Machine-learning estimates, not calculations

R-3c LaAlO3(11-20) on Fm-3m NaCl(110) | ML-r²SCAN+rVV10 | work of separation: 0.76 J/m2
Bi(0001)/BaO(001) (rock salt type) interface | ML-r²SCAN+rVV10 (remark: this method failed a lab check: a work of adhesion's change between two substrates) | work of separation: 0.39 J/m2
cubic CaS(100) with a cubic TiN(100) overlayer | ML-r²SCAN+rVV10 (remark: this method failed a lab check: work of separation) | work of separation: 0.54 J/m2
cubic PbTiO3(100) with a cubic TmMg(100) overlayer | ML-r²SCAN+rVV10 (remark: this method failed a lab check: work of separation) | work of separation: 3.02 J/m2
monoclinic Nb2Se3(10-1) with a tetragonal CoPt(101) overlayer | ML-r²SCAN+rVV10 | work of separation: 1.33 J/m2
stannite-type Ag2ZnSnS4(001) with a tetragonal ZrAl3(001) overlayer | ML-r²SCAN+rVV10 (remark: this method failed a lab check: work of separation) | work of separation: 1.51 J/m2
rhombohedral RbSmS2(10-14) with a bct In(101) overlayer | ML-r²SCAN+rVV10 (remark: this method failed a lab check: work of separation) | work of separation: 0.59 J/m2
Pnma PtSi(101) on R-3m Bi(01-12) | ML-r²SCAN+rVV10 | work of separation: 1.4 J/m2
cubic BaZrO3(110) with an orthorhombic perovskite BaPbO3(121) overlayer | ML-r²SCAN+rVV10 | work of separation: 2.75 J/m2
orthorhombic SrCaSi(001) with a hexagonal Mg(0001) overlayer | ML-r²SCAN+rVV10 (remark: this method failed a lab check: work of separation) | work of separation: 0.98 J/m2
Im-3m Li(110) on Cmcm CaTi2O4(001) | ML-r²SCAN+rVV10 | work of separation: 1.29 J/m2
Al(001)/Ta-terminated TaN(0001) (ε-TaN structure) interface | ML-r²SCAN+rVV10 (remark: this method has passed no lab check, and failed one on pairs that react) | work of separation: 4.39 J/m2
Cu3Au-type NbIr3(110) with a face-centered cubic Ni(111) overlayer | ML-r²SCAN+rVV10 | work of separation: 4.5 J/m2
Pm-3m YPt3(110) on Pnma SrZnO2(001) | ML-r²SCAN+rVV10 (remark: this method failed a lab check: work of separation) | work of separation: 2.19 J/m2
trigonal Te(10-10) with a trigonal SiTe2(10-10) overlayer | ML-r²SCAN+rVV10 (remark: this method failed a lab check: work of separation) | work of separation: 0.21 J/m2
hexagonal Hf5Si3(0001) with a tetragonal Pt2Si(101) overlayer | ML-r²SCAN+rVV10 | work of separation: 3.91 J/m2